Estimates from a network trained on simulations for real and hypothetical materials (not calculations).

## K3Si(VO3)F6 (P6_3/mmc)
ML-DFT (r2SCAN) results
E_f: -3.07 eV/atom

## Ni alloyed with Ta (T = 450 K)
ML-DFT (r2SCAN) results
ΔG_seg (bulk → GB): -0.52 eV